Crystal	Method	Remark	n-type barrier height [eV]
VPt2/InAlAs2 (001) contact	ML-r²SCAN with HSE06 band edges	this method failed a lab check	0.7
YPd3/Si (100) contact, with interfacial B	ML-r²SCAN with HSE06 band edges	this method failed a lab check	0.6
Ni2Ga3/4H-SiC (0001) contact	ML-r²SCAN with HSE06 band edges	this method failed a lab check	1.3
Ni3Ge/β-Ga2O3 (100) contact	ML-r²SCAN with HSE06 band edges	this method failed a lab check	0.4
CuZn/CdTe (001) contact	ML-r²SCAN with HSE06 band edges	this method failed a lab check	0.3
BeCu/6H-SiC (0001) contact	ML-r²SCAN with HSE06 band edges	this method failed a lab check	1.1
WIr on β-Ga2O3(100)	ML-r²SCAN with HSE06 band edges	this method failed a lab check	0.6
Rh3Te2/BAs (001) contact	ML-r²SCAN with HSE06 band edges	this method failed a lab check	1.5
NiP3/GaAs (100) contact	ML-r²SCAN with HSE06 band edges	this method failed a lab check	0.7
TiAl on AlGaN2(000-1)	ML-r²SCAN with HSE06 band edges	this method failed a lab check	1.1
Hf3Si2 on GaN(10-10)	ML-r²SCAN with HSE06 band edges	this method failed a lab check	0.7
YAu on Ge(001)	ML-r²SCAN with HSE06 band edges	this method failed a lab check	0.2
LaOs2/ZnO (000-1) contact	ML-r²SCAN with HSE06 band edges	this method failed a lab check	0.1
ScSb/AlGaAs2 (001) contact	ML-r²SCAN with HSE06 band edges	this method failed a lab check	0.9
HfGe2 on diamond(001)	ML-r²SCAN with HSE06 band edges	this method failed a lab check	4.0
Hf2Si on F-terminated diamond(001)	ML-r²SCAN with HSE06 band edges	this method failed a lab check	0.5
LaSi/6H-SiC (0001) contact	ML-r²SCAN with HSE06 band edges	this method failed a lab check	0.8
Lu3Si5/diamond (110) contact	ML-r²SCAN with HSE06 band edges	this method failed a lab check	4.3
HfGe2 on InGaP2(110)	ML-r²SCAN with HSE06 band edges	this method failed a lab check	0.8
HfSn on Si(001)	ML-r²SCAN with HSE06 band edges	this method failed a lab check	0.3
RhGa/Cd2SeTe (001) contact	ML-r²SCAN with HSE06 band edges	this method failed a lab check	0.1
Sc3CoC4/GaP (100) contact	ML-r²SCAN with HSE06 band edges	this method failed a lab check	0.9
Mg2Er/c-BN (001) contact	ML-r²SCAN with HSE06 band edges	this method failed a lab check; 4f levels left out	3.2
Ru2Si/6H-SiC (000-1) contact	ML-r²SCAN with HSE06 band edges	this method failed a lab check	1.1
WB on AlGaN2(000-1)	ML-r²SCAN with HSE06 band edges	this method failed a lab check	1.3
TaV2/GaSb (100) contact	ML-r²SCAN with HSE06 band edges	this method failed a lab check	0.5
V5Si3 on diamond(001)	ML-r²SCAN with HSE06 band edges	this method failed a lab check	4.0
ScH2/F-terminated diamond (100) contact	ML-r²SCAN with HSE06 band edges	this method failed a lab check	0.5
ScSi/AlGaN2 (0001) contact	ML-r²SCAN with HSE06 band edges	this method failed a lab check	0.8
VPt3 on diamond(111)	ML-r²SCAN with HSE06 band edges	this method failed a lab check	4.2
ZrNi2Si2/InGaP2 (110) contact	ML-r²SCAN with HSE06 band edges	this method failed a lab check	0.8
Ni2B/GaN (10-10) contact	ML-r²SCAN with HSE06 band edges	this method failed a lab check	0.9